Learned estimates of DFT results for possibly hypothetical materials (not first-principles results)

ML-r²SCAN+rVV10 with HSE06 band edges run on orthorhombic Ag3PSe4(010)/hexagonal CdS(10-10) stack finished: valence band lineup (Ag3PSe4 measured from CdS) = 0.7 eV
ML-r2SCAN meta-GGA run on ZrV2Ru3 in P4/mmm finished: modulus of elasticity in shear = 88 GPa
ML-HSE06 hybrid DFT run on C14H8Br6 in P-1 finished: estimated E_gap = 3.9 eV
ML-r²SCAN+rVV10 run on Sr5P4 in Cmce finished: hole effective mass m_p* = 0.7 m0
ML-BEEF-vdW, on RPBE's structures run on V6As in Pnna, (001) face finished: BEEF-vdW adsorption energy of CO = -2.8 eV
ML-r2SCAN meta-GGA run on InZr3N5 in P63mc finished: ε_s = 42
ML-r²SCAN+rVV10 with HSE06 band edges run on rhombohedral CaMgC2O6(10-11) contacted by cubic RuAl(100) (remark: this method failed a lab check) finished: n-type Schottky barrier = 2.6 eV
ML-r2SCAN meta-GGA run on Mg3HfAl8 in R3m finished: B_0 = 83 GPa
an ML model of the study of a defect (r²SCAN, against HSE06's band edges, with one trapped carrier's self-interaction removed) run on ScNbO4 in P2/c, Ti on Nb's site (remark: further charges may be stable) finished: E_form (mid-gap Fermi level, growth conditions favoring the defect) = -0.3 eV
ML-HSE06 hybrid DFT run on tetragonal PtS, N at the S position (N_S) (remark: further charges may be stable) finished: acceptor ionization energy (0/1−) = 0.4 eV
ML-r²SCAN+rVV10 with HSE06 band edges run on Mo(110) on KTaO3(110) finished: n-type Schottky barrier = -0.3 eV
ML-r2SCAN meta-GGA run on BaSrBeO3 in P4/m, (121) face finished: ionization potential = 3.8 eV